Estimates, from a fitted model

# ML-estimated band gap [eV]; ML-estimated shear modulus G [GPa]; ML-estimated thermal conductivity [W/(m K)]; ML-estimated atomic volume [Å^3]
GdAg3S3 = 1.8 20.0 0.48 21
La1.84Y0.16O3 = 5.4 47.4 2.8 17.5
Sr3BiO [Pm-3m] = 0.9 33.1 3.3 28
K4SiS4 = 3.6 9.0 1.0 28
Si0.19Ge0.81 = 0.9 54 23 22
In2Se2Te = 1.6 11.1 1.1 33
CoHS = 1.3 38.3 6.0 11.7
HgIn2O4 = 2.4 43.0 6.7 13.7
CoEuO3 = 1.3 85 5.9 10.8
Bi2TeCl2O11 = 3.9 18.6 1.1 15.2
Bi14O24S = 3.1 25.4 0.9 16.2
Cd3S2MoO10 = 3.9 20.0 1.5 14.3
AgTi2ScP6O21 = 2.9 42.8 2.2 13.2
TaMgO3 = 1.4 85 3.7 11.0
Na2CN2 = 4.5 18.1 6.2 13.6
Yb0.9Gd0.1YO3 = 4.3 72 3.6 13.9